{"formula": "InAlP (50% In)/In0.125Al0.25Ga0.625As heterojunction, coherently strained to (001)-oriented GaAs", "xc": "ML-HSE06 + spin-orbit coupling", "remark": "this method failed a lab check", "VBO (In0.5Al0.5P − In0.125Al0.25Ga0.625As) [eV]": -0.69}
{"formula": "In0.5Al0.125Ga0.375P/gallium arsenide heterojunction, coherently strained to (001)-oriented In0.125Al0.875As", "xc": "ML-HSE06 + spin-orbit coupling", "remark": "this method failed a lab check", "VBO (In0.5Al0.125Ga0.375P − GaAs) [eV]": -0.54}
{"formula": "HgZnS (18.75% Hg)/Al0.9375Ga0.0625As0.8125P0.1875 heterojunction, coherently strained to (001)-oriented GaAs", "xc": "ML-HSE06 + spin-orbit coupling", "remark": "this method failed a lab check", "VBO (Hg0.1875Zn0.8125S − Al0.9375Ga0.0625As0.8125P0.1875) [eV]": -0.70}
{"formula": "GeSn (12.5% Sn)/SiGe (21.875% Ge) heterojunction, coherently strained to (110)-oriented GaAs", "xc": "ML-HSE06 + spin-orbit coupling", "remark": "this method failed a lab check", "VBO (Ge0.875Sn0.125 − Si0.78125Ge0.21875) [eV]": 0.74}
{"formula": "In0.125Al0.1875Ga0.6875P/GaAsSb (62.5% Sb) heterojunction, coherently strained to (001)-oriented GaAs", "xc": "ML-HSE06 + spin-orbit coupling", "remark": "this method failed a lab check", "VBO (In0.125Al0.1875Ga0.6875P − GaAs0.375Sb0.625) [eV]": -1.23}
{"formula": "InAlP (31.25% In)/Al0.4375Ga0.5625As0.75P0.25 heterojunction, coherently strained to (001)-oriented Al0.6875Ga0.3125P", "xc": "ML-HSE06 + spin-orbit coupling", "remark": "this method failed a lab check", "VBO (In0.3125Al0.6875P − Al0.4375Ga0.5625As0.75P0.25) [eV]": -0.55}
{"formula": "indium arsenide/InGaAs (31.25% In) heterojunction, coherently strained to (001)-oriented GaAs", "xc": "ML-HSE06 + spin-orbit coupling", "remark": "this method failed a lab check", "VBO (InAs − In0.3125Ga0.6875As) [eV]": 0.22}
{"formula": "Hg0.25Cd0.75S0.8125Se0.1875/Hg0.3125Zn0.125Cd0.375Mg0.1875Se heterojunction, coherently strained to (001)-oriented InP", "xc": "ML-HSE06 + spin-orbit coupling", "remark": "this method failed a lab check", "VBO (Hg0.25Cd0.75S0.8125Se0.1875 − Hg0.3125Zn0.125Cd0.375Mg0.1875Se) [eV]": -0.36}
{"formula": "Hg0.6875Zn0.1875Mg0.125S0.0625Te0.9375/Hg0.5Zn0.0625Mg0.4375Te heterojunction, coherently strained to (001)-oriented CdTe", "xc": "ML-HSE06 + spin-orbit coupling", "remark": "this method failed a lab check", "VBO (Hg0.6875Zn0.1875Mg0.125S0.0625Te0.9375 − Hg0.5Zn0.0625Mg0.4375Te) [eV]": 0.29}
{"formula": "GaAsP (12.5% P)/InAsP (81.25% P) heterojunction, coherently strained to (110)-oriented Ge", "xc": "ML-HSE06 + spin-orbit coupling", "remark": "this method failed a lab check", "VBO (GaAs0.875P0.125 − InAs0.1875P0.8125) [eV]": 0.02}
{"formula": "SiGe (12.5% Ge)/Cd0.25Mg0.75S0.75Se0.25 heterojunction, coherently strained to (001)-oriented Si0.75Ge0.25", "xc": "ML-HSE06 + spin-orbit coupling", "remark": "this method failed a lab check", "VBO (Si0.875Ge0.125 − Cd0.25Mg0.75S0.75Se0.25) [eV]": 1.66}
{"formula": "InGaAs (56.25% In)/Al0.0625Ga0.9375As0.3125Sb0.6875 heterojunction, coherently strained to (001)-oriented InP", "xc": "ML-HSE06 + spin-orbit coupling", "remark": "this method failed a lab check", "VBO (In0.5625Ga0.4375As − Al0.0625Ga0.9375As0.3125Sb0.6875) [eV]": -0.53}
{"formula": "AlAsP (50% P)/germanium heterojunction, coherently strained to (001)-oriented GaAs", "xc": "ML-HSE06 + spin-orbit coupling", "remark": "this method failed a lab check", "VBO (AlAs0.5P0.5 − Ge) [eV]": -1.40}
{"formula": "In0.4375Al0.5625As0.5625P0.4375/HgZnSe (6.25% Hg) heterojunction, coherently strained to (001)-oriented InP", "xc": "ML-HSE06 + spin-orbit coupling", "remark": "this method failed a lab check", "VBO (In0.4375Al0.5625As0.5625P0.4375 − Hg0.0625Zn0.9375Se) [eV]": 0.28}
{"formula": "gallium phosphide/CdSeTe (12.5% Te) heterojunction, coherently strained to (001)-oriented GaSb", "xc": "ML-HSE06 + spin-orbit coupling", "remark": "this method failed a lab check", "VBO (GaP − CdSe0.875Te0.125) [eV]": 0.65}
{"formula": "AlGaAs (18.75% Al)/aluminum antimonide heterojunction, coherently strained to (001)-oriented Al0.6875Ga0.3125P", "xc": "ML-HSE06 + spin-orbit coupling", "remark": "this method failed a lab check", "VBO (Al0.1875Ga0.8125As − AlSb) [eV]": -0.83}
{"formula": "Cd0.0625Zn0.9375O/GaN on GaN(0001)", "xc": "ML-HSE06 + spin-orbit coupling", "remark": "this method failed a lab check", "VBO (Cd0.0625Zn0.9375O − GaN) [eV]": 0.15}
{"formula": "In0.5625Al0.125Ga0.3125As/Al0.375Ga0.625As0.5Sb0.5 heterojunction, coherently strained to (110)-oriented GaAs", "xc": "ML-HSE06 + spin-orbit coupling", "remark": "this method failed a lab check", "VBO (In0.5625Al0.125Ga0.3125As − Al0.375Ga0.625As0.5Sb0.5) [eV]": -0.33}
{"formula": "In0.875Ga0.125P0.6875Sb0.3125/InAlAs (50% In) heterojunction, coherently strained to (001)-oriented InP", "xc": "ML-HSE06 + spin-orbit coupling", "remark": "this method failed a lab check", "VBO (In0.875Ga0.125P0.6875Sb0.3125 − In0.5Al0.5As) [eV]": 0.54}
{"formula": "Al0.375Ga0.625As0.0625Sb0.9375/In0.3125Al0.6875As0.9375P0.0625 heterojunction, coherently strained to (001)-oriented GaSb", "xc": "ML-HSE06 + spin-orbit coupling", "remark": "this method failed a lab check", "VBO (Al0.375Ga0.625As0.0625Sb0.9375 − In0.3125Al0.6875As0.9375P0.0625) [eV]": 0.54}
{"formula": "InAlSb (37.5% In)/In0.375Al0.3125Ga0.3125As0.875Sb0.125 heterojunction, coherently strained to (001)-oriented Si0.25Ge0.75", "xc": "ML-HSE06 + spin-orbit coupling", "remark": "this method failed a lab check", "VBO (In0.375Al0.625Sb − In0.375Al0.3125Ga0.3125As0.875Sb0.125) [eV]": 0.82}
{"formula": "Hg0.4375Cd0.5625S0.8125Te0.1875/In0.0625Al0.9375As on InP(001)", "xc": "ML-HSE06 + spin-orbit coupling", "remark": "this method failed a lab check", "VBO (Hg0.4375Cd0.5625S0.8125Te0.1875 − In0.0625Al0.9375As) [eV]": -0.24}
{"formula": "GaAsSb (43.75% Sb)/Hg0.0625Zn0.25Cd0.6875S0.0625Se0.9375 heterojunction, coherently strained to (110)-oriented InP", "xc": "ML-HSE06 + spin-orbit coupling", "remark": "this method failed a lab check", "VBO (GaAs0.5625Sb0.4375 − Hg0.0625Zn0.25Cd0.6875S0.0625Se0.9375) [eV]": 1.13}
{"formula": "Al0.25Ga0.75As/Al0.25Ga0.75As0.8125P0.1875 on GaAs(001)", "xc": "ML-HSE06 + spin-orbit coupling", "remark": "this method failed a lab check", "VBO (Al0.25Ga0.75As − Al0.25Ga0.75As0.8125P0.1875) [eV]": 0.06}